Throughout this document, values are a machine-learned model's estimates of what the named functional would produce, not calculations or measurements. Some random noise has been added.

For one Fe atom in place of a host Ge atom immediately neighbouring substitutional C in germanium, we find the ML-predicted HSE06 neutral-pair binding energy to be 0.56 eV.
In this work, the pair binding energy (energy of the isolated neutral defects minus that of the neutral pair) for Ge with the Ga_Ge substitutional defect sitting right next to one Al atom in place of a host Ge atom at the ML-predicted HSE06 level is about 0.15 eV.
Within the ML-predicted HSE06 approximation, the defect binding energy (pair and separate parts all uncharged, positive means bound) for a single Ag interstitial next to Pd at a site normally held by Ge in SiGe takes the value 1.6 eV.
Our ML-predicted HSE06 estimate of the pair binding energy for the S_i defect with vanadium on the Si sublattice as its nearest neighbour in SiGe (F-43m) (remark: all defects neutral) is about 1.9 eV.
